Machine-learning estimates, not calculations

{"compound": "β-Si3N4", "space_group": "P63/m", "system": "O_i-Ta_Si", "method": "estimated HSE06", "binding energy (positive if they attract) (Fermi level at the conduction band's bottom) [eV]": -0.3}
{"compound": "HfO2", "space_group": "Pca21", "system": "As on Hf's site next to Nb on Hf's site", "method": "ML-estimated HSE06", "binding energy (positive if they attract) (As_Hf(-1) + Nb_Hf(0) → As_Hf–Nb_Hf(-1)) [eV]": 0.22}